Values estimated by a neural network for real and hypothetical materials (not calculations).

With ML-r²SCAN, we obtain for K7 Ni5 P4 (#1) a ħω_p of 1.3 eV.
Calculations on Cu2 In1 (#194) with ML-r²SCAN yield a ħω_p of 7.1 eV.
Calculations on Ag5 Al1 Y6 (#65) with ML-r²SCAN yield a ħω_p of 3.3 eV.
With ML-r²SCAN, we obtain for Co3 Ge1 Sc2 (#194) a ħω_p of 2.5 eV.
Calculations on GeTe8Pd6 (P21/c) with ML-r2SCAN+rVV10 yield a ħω_p of 2.6 eV.
With ML-r²SCAN, we obtain for Cr3 Mn3 Pt8 (#194) a ħω_p of 2.8 eV.
With ML-r²SCAN, we obtain for As2 Cu2 La1 (#164) a ħω_p of 4.0 eV.
With ML-r²SCAN, we obtain for As6 Fe2 Mn2 Ni3 Pt1 Rh2 (#129) a ħω_p of 2.5 eV.
Calculations on MnAl2Ir2Pd2Pt (Fmmm) with ML-r²SCAN yield a ħω_p of 3.5 eV.
With ML-r²SCAN, we obtain for Al28 Ga7 Pt8 Sn1 (#141) a ħω_p of 3.4 eV.
With ML-r²SCAN, we obtain for ScZn2 (P63/mmc) a ħω_p of 3.5 eV.
With ML-r²SCAN, we obtain for Au4 Hf1 Sc1 (#65) a ħω_p of 3.9 eV.
With ML-r²SCAN, we obtain for Cu2 Ga2 La1 Zr2 (#166) a ħω_p of 2.6 eV.
Calculations on Ti8Sb3Te2S3 (Imm2) with ML-r2SCAN+rVV10 yield a ħω_p of 1.8 eV.
Calculations on N6 Sc1 Ti1 Zr4 (#166) with ML-r2SCAN+rVV10 yield a ħω_p of 6.5 eV.
With ML-r²SCAN, we obtain for Au1 Co4 Er1 (#216) a ħω_p of 3.9 eV.